Surrogate-model predictions

crystal; method; remark; work of separation per unit area [J/m^2]
Fm-3m Cu(110) on I-42m Zr3GeO8(101); ML-predicted r²SCAN+rVV10; this method failed a lab check: work of separation; 1.5
Sn(100) on an IrGe(001) substrate; ML-predicted r²SCAN+rVV10; -; 1.8
Fm-3m MgO(100) on P63/mmc AgCoO2(10-10); ML-predicted r²SCAN+rVV10; -; 0.9